Q: What does ML-r2SCAN give for Ru5CrGa6 (space group Cmmm)?
A: The estimated energy gap is 0.00 eV.

Task: estimate the ML-r2SCAN result for Au3AgInCd (space group I4/m).
Answer: estimated energy gap 0.00 eV

Q: What does ML-r2SCAN give for CuZn2Sb (space group P21/c)?
A: The estimated energy gap is 0.00 eV.

Task: estimate the ML-r2SCAN+U result for PbSiAs5 (space group P2).
Answer: estimated energy gap 0.48 eV

Task: estimate the ML-r2SCAN result for Sr4Li5P8Cl5 (space group C2/m).
Answer: estimated energy gap 0.90 eV

Task: estimate the ML-r2SCAN result for AlOs5 (space group Cmmm).
Answer: estimated energy gap 0.00 eV

Q: What does ML-r2SCAN give for BaI2 (space group Pnma)?
A: The estimated energy gap is 3.79 eV.

Q: What does ML-r2SCAN give for SnInSbO6 (space group P42nm)?
A: The estimated energy gap is 1.67 eV.

Q: What does ML-r2SCAN give for Ta3V4Sn (space group P4/mmm)?
A: The estimated energy gap is 0.00 eV.

Task: estimate the ML-r2SCAN+rVV10 result for AgCsSe (space group P63/mmc).
Answer: estimated energy gap 0.69 eV

Q: What does ML-r2SCAN+rVV10 give for Y7ScZn12As16 (space group Pmm2)?
A: The estimated energy gap is 0.16 eV.

Task: estimate the ML-r2SCAN result for TiGaBa3N4 (space group C2/c).
Answer: estimated energy gap 0.54 eV

Task: estimate the ML-r2SCAN result for Nb2LaRb2O7Br (space group P-31m).
Answer: estimated energy gap 4.43 eV

Task: estimate the ML-r2SCAN+rVV10 result for W4Co3Zn9 (space group Pnnm).
Answer: estimated energy gap 0.00 eV

Task: estimate the ML-r2SCAN result for LaTaIn15Si7 (space group P-3m1).
Answer: estimated energy gap 0.00 eV

Task: estimate the ML-r2SCAN result for Ga4Sr6Ba9Ge6As20 (space group P-1).
Answer: estimated energy gap 0.84 eV

Q: What does ML-r2SCAN give for MgSb2S4 (space group Fd-3m)?
A: The estimated energy gap is 1.43 eV.

Q: What does ML-r2SCAN give for TiZr4As (space group P4/mcc)?
A: The estimated energy gap is 0.00 eV.

Q: What does ML-r2SCAN+rVV10 give for C13H9IN2O6 (space group P-1)?
A: The estimated energy gap is 2.24 eV.

Q: What does ML-r2SCAN give for Na3Al(PO4)2 (space group Imma)?
A: The estimated energy gap is 5.63 eV.

Task: estimate the ML-r2SCAN+U result for Co3ZnSm2O8 (space group P1) (remark: 4f levels left out).
Answer: estimated energy gap 0.54 eV

Task: estimate the ML-r2SCAN+rVV10 result for Pt2NiGa (space group P21/m).
Answer: estimated energy gap 0.00 eV

Q: What does ML-r2SCAN+rVV10 give for Al4Sn3Sb3Pt9N9 (space group C222)?
A: The estimated energy gap is 0.00 eV.

Task: estimate the ML-r2SCAN+rVV10 result for Cs2BaCd2S4 (space group C2/m).
Answer: estimated energy gap 2.32 eV